Compound; Symmetry; Case; Functional; Remark; Result
Sn on CdZnTe2(110); -; -; ML-r2SCAN meta-GGA; -; interface energy 0.41 J m⁻²
monolayer WS2 on Ru(11-20); -; -; ML-r²SCAN+rVV10; -; unrelaxed W_sep 1.78 J m⁻²
monoclinic MoAsO4·H2O; C2/c, no. 15; -; ML-r²SCAN+U; -; me* 2.62 m_e
Ca2PtGe2P; Fmmm; -; ML-HSE06 hybrid DFT; -; predicted band gap 0.00 eV
rhombohedral lithium metaarsenate; R3c, no. 161; -; ML-r2SCAN meta-GGA; -; static relative permittivity 15.2
Cr4SiS8; F-43m; -; ML-r2SCAN meta-GGA; -; G 42.9 GPa
P4/nmm CuMnAs(001) on I4mm BaSrTi2O6(110) [perovskite (100)]; -; -; ML-r²SCAN+rVV10; this method failed a lab check; work of interfacial separation 1.95 J m⁻²
Ta2Pd9In; P4/mmm; -; ML-r2SCAN meta-GGA; -; G 82 GPa
TbSF; P4/nmm; Ti atom occupying a Tb lattice site; ML-HSE06 hybrid DFT; "further charges may be stable; 4f levels left out"; (+/0) charge transition level above the VBM 0.95 eV
Sr2Mg3Sn3As8; P-1; -; ML-r²SCANh; -; predicted band gap 1.17 eV
amorphous Fe35La35Zn30 oxide; -; -; ML-r²SCAN with HSE06's shift; "a learned potential made the glass; this method failed a lab check"; predicted optical band gap (Tauc) 4.06 eV
orthorhombic Ba17Al7Sn5Rh14; Immm, no. 71; -; ML-r2SCAN meta-GGA; -; ΔEf -0.60 eV per atom